Estimates for ideal, clean interfaces

cubic GaSb(100)/rhombohedral MgTiO3(0001) interface by ML-estimated r2SCAN+rVV10 => work of separation per unit area 0.74 J/m²
orthorhombic Ru2Si(001)/monoclinic Zn2V2O7(110) interface by ML-estimated r2SCAN+rVV10 (remark: this method failed a lab check: work of separation) => work of separation per unit area 1.34 J/m²
Pd(111) in contact with TaB(111) by ML-estimated r2SCAN+rVV10 (remark: this method has passed no lab check, and failed one on pairs that react) => interface separation energy 4.55 J/m²
Cmcm BaPd(010) on Pm-3n Mo3Ge(100) by ML-estimated r2SCAN+rVV10 => work of separation per unit area 1.74 J/m²